Estimated by a model fitted to DFT

## cubic CaSe (100) with an orthorhombic PtGeSe (010) overlayer
ML-r2SCAN+rVV10 results
work of separation: 0.62 J/m²

## Pm-3m YAg(111) on Immm Rb2PtS2(001)
ML-r2SCAN+rVV10 results
remark: this method failed a lab check: work of separation
work of separation: 0.38 J/m²

## R-3m B(10-11) on Pnma TlAgTe(001)
ML-r2SCAN+rVV10 results
work of separation: 1.73 J/m²

## cubic BeS (111)B with a trigonal Nd2O2Se (0001) overlayer
ML-r2SCAN+rVV10 results
work of separation: 1.32 J/m²

## cubic FeSi (110) with a hexagonal CrSi2 (10-10) overlayer
ML-r2SCAN+rVV10 results
work of separation: 4.43 J/m²

## tetragonal InGaSb2 (001) [zincblende (100)] with a cubic antiperovskite Na3OCl (100) overlayer
ML-r2SCAN+rVV10 results
work of separation: 1.23 J/m²

## L12 ScRh3 (110) with a cubic Ir (111) overlayer
ML-r2SCAN+rVV10 results
work of separation: 4.39 J/m²

## cubic SrN2O6 (110) with a cubic KCl (110) overlayer
ML-r2SCAN+rVV10 results
work of separation: 0.28 J/m²

## tetragonal TaAs (101) with an orthorhombic NiSi (001) overlayer
ML-r2SCAN+rVV10 results
work of separation: 3.11 J/m²

## cubic SnTe (100) with a cubic V3Sn (100) overlayer
ML-r2SCAN+rVV10 results
remark: this method failed a lab check: work of separation
work of separation: 1.85 J/m²

## P-3m1 Zr5Te6(10-10) on P4/mmm CoPt(101)
ML-r2SCAN+rVV10 results
work of separation: 2.39 J/m²

## Ti (0001)/TiAl-ended Ti3AlC (001) interface
ML-r2SCAN+rVV10 results
remark: this method has passed no lab check, and failed one on pairs that react
work of separation: 3.58 J/m²

## orthorhombic Nb2B3 (010) with a monoclinic Ta2Te3 (20-1) overlayer
ML-r2SCAN+rVV10 results
work of separation: 1.6 J/m²

## cubic ScNiBi (110) with a L12 ScRh3 (110) overlayer
ML-r2SCAN+rVV10 results
remark: this method failed a lab check: work of separation
work of separation: 3.12 J/m²

## orthorhombic CaTi2O4 (001) with a tetragonal Sn (110) overlayer
ML-r2SCAN+rVV10 results
work of separation: 1.38 J/m²

## I4/mcm Mo5Ge3(110) on P43212 ZnP2(001)
ML-r2SCAN+rVV10 results
remark: this method failed a lab check: work of separation
work of separation: 1.93 J/m²